{"compound": "Pna21 ZnSiN2(010) on C2/m MgV2O6(001)", "method": "ML-r²SCAN+rVV10", "remark": "this method failed a lab check", "work of interfacial separation [J/m²]": 1.53}
{"compound": "TiSi on InGaAs2(110)", "method": "ML-r2SCAN", "interfacial energy σ [J/m²]": 0.91}
{"compound": "amorphous S93Sn7 oxide", "method": "ML-r²SCAN+rVV10", "remark": "a learned potential made the glass", "E_form [eV atom⁻¹]": -1.66}
{"compound": "LaBiO3", "space_group": "R3c", "system": "(12-32) surface", "method": "ML-r2SCAN", "surface energy [J/m²]": 0.70}
{"compound": "ordered Ca₀.₇₅Sr₀.₂₅O", "space_group": "C2/m, no. 12", "method": "ML-HSE06", "predicted energy gap [eV]": 5.06}
{"compound": "Y11Zr3U6Al2Ru12", "space_group": "I4/mmm", "method": "ML-r2SCAN", "formation energy from the elements [eV atom⁻¹]": -0.42}
{"compound": "Fe₂O(NO₃)₄ (20-1) surface", "space_group": "C2, no. 5", "method": "ML-r2SCAN", "surface energy [J/m²]": 0.14}
{"compound": "BaCuO2", "space_group": "C2/c", "system": "(22-1) surface", "method": "ML-r2SCAN", "surface energy [J/m²]": 0.68}
{"compound": "Tl2Li2TiS4", "space_group": "P42/mcm", "method": "ML-r²SCAN+rVV10", "hole eff. mass [m₀]": 0.87}
{"compound": "KLiScF₆", "space_group": "C2, no. 5", "method": "ML-r2SCAN", "conduction-band effective mass [m₀]": 26.8}
{"compound": "AcBi₂O₄I (100) surface", "space_group": "P4/mmm, no. 123", "system": "from the bulk band edges", "method": "ML-HSE06", "E_vac − E_VBM [eV]": 6.00}
{"compound": "La₅Ga₂As", "space_group": "I4/mcm, no. 140", "method": "ML-r2SCAN", "shear modulus G [GPa]": 21.1}
{"compound": "Cu₇Ni₂Te₁₂", "space_group": "P-31m, no. 162", "method": "ML-r2SCAN", "resistivity ρ at 300 K [μΩ cm]": 72}
{"compound": "WS2", "space_group": "R3m", "system": "Ta on W's site", "method": "ML-r²SCAN+rVV10 with HSE06 band edges", "remark": "further charges may be stable", "(+/0) CTL above the VBM [eV]": 0.01}
{"compound": "Co6As3Ir2Pt", "space_group": "Imm2", "method": "ML-r2SCAN", "direction-averaged coefficient of linear thermal expansion (CLTE) at 300 K [×10⁻⁶ K⁻¹]": 10.7}
{"compound": "RhPdSn₄ (001) surface", "space_group": "P4/mmm, no. 123", "method": "ML-r2SCAN", "vacuum work function [eV]": 4.38}
{"compound": "La₂Ir₄GaSi₃", "space_group": "P-4m2, no. 115", "method": "ML-r2SCAN", "predicted energy gap [eV]": 0.00}
{"compound": "Mg₂HfZn₂", "space_group": "P-3m1, no. 164", "method": "ML-r²SCAN+rVV10", "shear modulus G [GPa]": 38.6}
{"compound": "In₀.₄₃₇₅Ga₀.₅₆₂₅As₀.₄₃₇₅Sb₀.₅₆₂₅–AlGaSb (Al content 25%) heterointerface on a (001) GaSb substrate", "method": "ML-HSE06 + SOC", "remark": "this method failed a lab check", "valence band discontinuity ΔE_v (positive if higher in In₀.₄₃₇₅Ga₀.₅₆₂₅As₀.₄₃₇₅Sb₀.₅₆₂₅) [eV]": -0.08}
{"compound": "Sb₉VO₂₅", "space_group": "I-4, no. 82", "system": "missing Sb atom (Va_Sb), in the growth limit that most favours this defect", "method": "ML-r²SCAN with HSE06 band edges", "remark": "further charges may be stable", "formation energy (E_F = E_g/2) [eV]": 7.65}
{"compound": "scandium dihydride in contact with c-BN(110)", "method": "ML-r2SCAN", "interfacial energy σ [J/m²]": 2.50}
{"compound": "Cr₃Ge₂", "space_group": "P6₃/mmc, no. 194", "method": "ML-r²SCAN+rVV10", "direction-averaged coefficient of linear thermal expansion (CLTE) at 300 K [×10⁻⁶ K⁻¹]": 15.2}
{"compound": "strontium hydride chloride (001)/Bi₂OS₂(001) heterostructure", "method": "ML-r²SCAN+rVV10 with HSE06 band edges", "valence band discontinuity ΔE_v (positive if higher in SrHCl) [eV]": -1.31}
{"compound": "Li₇Cd₃Br₁₂Cl", "space_group": "P-1, no. 2", "system": "Br self-interstitial (Brᵢ)", "method": "ML-HSE06", "remark": "further charges may be stable", "(+/0) CTL above the VBM [eV]": 1.81}
{"compound": "CdIn₂GeAs₄", "space_group": "I-42m, no. 121", "system": "C incorporated on the As sublattice (C_As)", "method": "ML-HSE06", "remark": "further charges may be stable", "(0/-) CTL above the VBM [eV]": 0.01}
{"compound": "CdLi(OH) bilayer", "method": "ML-r²SCAN+rVV10", "remark": "this method failed a lab check", "interlayer separation energy [J/m²]": 0.398}
{"compound": "ordered InSe₀.₂₅Te₀.₇₅", "space_group": "Pmn2₁, no. 31", "method": "ML-r²SCAN+rVV10", "conduction-band effective mass [m₀]": 0.40}
{"compound": "Rb2IrF6", "space_group": "P-3m1", "method": "ML-r2SCAN", "hole eff. mass [m₀]": 22.0}
{"compound": "In₀.₅Al₀.₁₂₅Ga₀.₃₇₅P–gallium arsenide heterointerface on a (001) GaAs substrate", "method": "ML-HSE06 + SOC", "remark": "this method failed a lab check", "conduction band discontinuity ΔE_c (positive if higher in GaAs) [eV]": -0.25}
{"compound": "InAlAs₂/amorphous Zr₀.₉Sc₀.₁O₁.₉₅ interface", "method": "ML-r²SCAN with hybrid band edges", "remark": "a learned potential made the glass; this method failed a lab check", "conduction band offset (Zr₀.₉Sc₀.₁O₁.₉₅ relative to InAlAs₂) [eV]": 1.35}
{"compound": "MgHg2Cd2Te5", "space_group": "Cm", "system": "(011) surface", "method": "ML-r2SCAN", "surface energy [J/m²]": 0.24}
{"compound": "Pd with C in solid solution (800 K)", "method": "ML-r2SCAN", "free energy of grain boundary segregation [eV]": -0.22}